Estimates, from a fitted model

# ML-estimated highest optical phonon frequency [meV]; ML-estimated modulus of rigidity [gigapascals]; ML-estimated bulk modulus [GPa]; ML-estimated volume per atom [Å³/atom]
TlCdI3O6 85 17.9 39 18.32
KSrF3 (potassium strontium fluoride) 42 22.8 44 18.83
LiBr0.37Cl0.63 28 19.2 32 18.65
tetragonal RbSb2Au (P4/mmm) 23 10.5 23 33.0
HfIn2Te5 24 14.5 25 32.3
K3AsSe4 36 6.1 17 31.3
monoclinic PrTlS2 (praseodymium thallium sulfide) (P2_1/c) 30 23.0 42 27.4
Tb(SeO4)F 120 31.7 70 14.65
RbPdN2 (rubidium palladium nitride) 170 16.0 34 20.4
Ba2PHO5 260 29.1 65 14.49
SrSn(SiO3)3 140 56 120 13.19
cubic Sn(WO4)2 (P2_13) 130 29.7 74 17.21
Hf0.18Zr0.82SiO4 130 104 230 10.95
BaO7SrV2 120 25.9 49 15.40
Co0.8Ni0.2In2S4 (cobalt nickel indium sulfide) 46 25.8 58 21.0
DyCrMoSe6 (dysprosium chromium molybdenum selenide) 38 25.1 54 22.0
Ga2O2.91B0.09 120 69 170 10.88
RbKPtO2 (rubidium potassium platinum oxide) 67 26.8 58 18.30
NbTlTe4 (niobium thallium telluride) 29 13.7 30 30.7
Tm2TiO5 (thulium titanium oxide) 98 72 140 13.21
Sr0.2Ca0.8F2 (strontium calcium fluoride) 46 39.8 79 13.98
Zn3W4 38 103 210 15.11
monoclinic NaSi1.4Mo0.6PO6 (C2/c) 150 34.7 60 12.57
V5Cd2HPb5O20 150 25.2 58 14.46
Cs2NaGa0.98Cr0.02F6 65 18.8 35 17.17
SrRu2S6 53 51 90 18.19
In0.26Al0.74N (indium aluminum nitride) 96 103 180 11.56
PCCl 200 4.09 7.4 24.2
Si0.71Sn0.29 59 46.1 77 23.5
MgCe2S4 43 31.5 68 23.8
CdC2 (cadmium carbide) 210 33.2 77 14.55
AgPO4 140 18.2 31 13.58